These calculated values have been blurred a little, so none is exact

Q: What does approximate HSE06 give for a B_Si substitution next to oxygen substituting for carbon in zinc-blende SiC?
A: The equilibrium binding energy at mid-gap is 2.51 eV.

Task: estimate the approximate HSE06 result for the Ti_Hf-Li_i pair in monoclinic HfO2 (space group P21/c).
Answer: neutral complex dissociation energy 2.75 eV

Task: estimate the approximate HSE06 result for Si substituting for La and one Hf atom in place of a host La atom on neighbouring sites in A-La2O3 (remark: the host may rearrange around Hf_La–Si_La(+4)).
Answer: pair binding energy (Hf_La(+1) + Si_La(+1) + 2 h⁺ → Hf_La–Si_La(+4)) 0.61 eV

Q: What does approximate HSE06 give for a nearest-neighbor pair of a Sb atom occupying a Si site and Ge substituting for Si in silicon?
A: The binding energy (positive if they attract) (between neutral defects) is 0.67 eV.

Task: estimate the approximate HSE06 result for F on O's site next to a vacancy of Zr in HfZrO4 (space group Pc) (an ordered alloy) (remark: the host may rearrange around F_O–v_Zr(0); F_O–v_Zr can rearrange into a lower defect; the host may rearrange around v_Zr(-1); v_Zr can rearrange into a lower defect).
Answer: energy released by the reaction F_O(+1) + v_Zr(-1) → F_O–v_Zr(0) 0.85 eV

Q: What does approximate HSE06 give for a F atom occupying a N site next to F substituting for N in wurtzite GaN (space group P63mc)?
A: The fixed-charge binding energy for F_N(0) + F_N(0) → F_N–F_N(0) is 1.52 eV.

Task: estimate the approximate HSE06 result for a vacancy left by a missing O atom and one Al atom in place of a host Si atom side by side in α-quartz SiO2.
Answer: binding energy with the Fermi level at mid-gap 0.14 eV

Task: estimate the approximate HSE06 result for substitutional Zr on the Ga site directly beside substitutional Ti on the Ga site in β-Ga2O3.
Answer: neutral complex dissociation energy -0.24 eV